Wherever a method is named below, the value is a machine-learned estimate of what it would give, not a calculation or measurement. Some random noise has been added.

In estimated r2SCAN+rVV10, the interfacial work of separation associated with Ru(0001) in contact with RuO2(110) (rutile structure) across an interface containing Mn at 1/3 monolayer coverage (remark: this method has passed no lab check, and failed one on pairs that react) is 3.5 J/m2.
Within estimated r2SCAN+rVV10, the interfacial work of separation (both surfaces relaxed, impurity retained by the one that binds it more strongly) for α-MoB-type WB(112) covered first with 7.8 atoms/nm² of N and then with RuAl(110) (remark: this method has passed no lab check, and failed one on pairs that react) comes to about 2.7 J/m2.
Estimated r2SCAN impurity-modified work of separation for an overlayer of RuAl(110) on IrO2(110) (rutile structure) with 13.3 Cl atoms per square nanometre at the buried interface (remark: not checked against measurements): about 1.42 J/m².
We consider the Pb(111)/baddeleyite-type ZrO2(-111) interface after the addition of 3.0 atoms/nm² of Ti (remark: not checked against measurements), for which the estimated r2SCAN separation energy per unit area (after relaxation, impurity kept on the side that minimizes the energy) is 0.7 J/m2.
The estimated r2SCAN prediction for the film-substrate work of separation (including relaxation, with the impurity remaining on the surface where it is more stable) of the Pt(001)-on-NaTaO3(120) (orthorhombic perovskite structure) interface carrying C at an areal density of 2.7 nm^-2 (remark: not checked against measurements) is 0.23 J/m².
The estimated r2SCAN prediction for the relaxed separation work (lower of the values for leaving the impurity on the film or on the substrate) of the Ir(001)/zircon-type ZrSiO4(100) junction incorporating 5.1 atoms/nm² of S (remark: not checked against measurements) is 0.1 J/m2.
In the estimated r2SCAN description of MgO(110) (rock salt structure) covered first with an amount of O equivalent to 0.62 ML and then with Pt(111) (remark: not checked against measurements), the interfacial work of separation is about 1.7 J/m².
According to estimated r2SCAN, the interfacial work of separation (both surfaces relaxed, impurity retained by the one that binds it more strongly) for Sn(100) bonded to B-ended aluminium diboride-type ScB2(0001) with 1.2e15 atoms/cm² of Zr in between (remark: not checked against measurements) equals 2.7 J/m2.
The predicted relaxed separation work for Pd(001) on SnO2(101) (rutile structure) with C at 5.5 atoms per nm² trapped beneath the film (remark: this method failed a lab check: a work of adhesion's change between two substrates), using estimated r2SCAN+rVV10, is 1.1 J/m2.
The estimated r2SCAN functional places the work of separation (relaxed separated slabs minus the joined interface, per unit area, with the impurity on its preferred side) for Co(0001) in contact with Ta2O5(100) (B-type pentoxide structure) across an interface containing Cl at 3.7 atoms per nm² (remark: not checked against measurements) at 0.0 J/m2.
